Machine-learning estimates, not calculations

Ti substituting for Hf paired with the vanadium interstitial in monoclinic hafnia was studied in ML-hybrid DFT (HSE06), where its binding energy (positive if they attract) (Ti_Hf(0) + vanadium_i(+3) → Ti_Hf–vanadium_i(+3)) equals 0.49 eV.